Compound  Symmetry  Method  Remark  Minimum lattice thermal conductivity [W/(m K)]
Ag1 Al4 Bi2 O18 Si2 Tl3  P-1  ML-r²SCAN  -  0.98
intermetallic LaScZrIr2  I-4m2  ML-r²SCAN  probably metallic, and in good metals electrons carry most of the heat  0.456
GdBC  P4122  ML-r²SCAN  probably metallic, and in good metals electrons carry most of the heat  1.15
Y4ZnSeS2  P2/m  ML-r²SCAN  probably metallic, and in good metals electrons carry most of the heat  0.768
RbTb2TeO8  Cmmm  ML-r²SCAN  probably metallic, and in good metals electrons carry most of the heat  1.03
Ag1 H1 In4  P4/mmm  ML-r²SCAN  probably metallic, and in good metals electrons carry most of the heat  0.424
Hf7SiO12  I41/acd  ML-r²SCAN+U  -  1.19
intermetallic PrPt2  Fd-3m  ML-r²SCAN  probably metallic, and in good metals electrons carry most of the heat  0.647
TbPtGe (terbium platinum germanide)  P-62m  ML-r²SCAN  probably metallic, and in good metals electrons carry most of the heat  0.673
intermetallic Hf2TiPt  P4/mmm  ML-r²SCAN  probably metallic, and in good metals electrons carry most of the heat  0.631
intermetallic TiPt5  Cmmm  ML-r²SCAN  probably metallic, and in good metals electrons carry most of the heat  0.817
intermetallic Nb11Pd  Immm  ML-r²SCAN  probably metallic, and in good metals electrons carry most of the heat  0.806
LaFeNi3B  P6/mmm  ML-r²SCAN  probably metallic, and in good metals electrons carry most of the heat  1.05
Br13 Hg1 Na1 Pu6 Ru1  P-1  ML-r²SCAN+rVV10  -  0.264
Ag3VO(CO3)(O2)2  Cm  ML-r²SCAN  -  0.743
Zr5GaSn2  I4/mcm  ML-r²SCAN  probably metallic, and in good metals electrons carry most of the heat  0.770
MgPtF6 (magnesium platinum fluoride)  R-3  ML-r²SCAN+U  -  0.88
La2Pd4Ga3Ba  P-4m2  ML-r²SCAN  probably metallic, and in good metals electrons carry most of the heat  0.405
Ba2BiV3O11 (barium bismuth vanadium oxide)  P2_1/c  ML-r²SCAN  -  0.783
CsFe(HSeO3)2Br  P2/c  ML-r²SCAN  -  0.611
C4 Ge1 Ti12 Zn3  Cmcm  ML-r²SCAN  probably metallic, and in good metals electrons carry most of the heat  1.53
Sc6ZrSe8  Fm-3m  ML-r²SCAN  probably metallic, and in good metals electrons carry most of the heat  0.813
Dy4MgS7 (dysprosium magnesium sulfide)  C2/m  ML-r²SCAN+rVV10  -  0.718
MgAgIr  Cmcm  ML-r²SCAN  probably metallic, and in good metals electrons carry most of the heat  0.725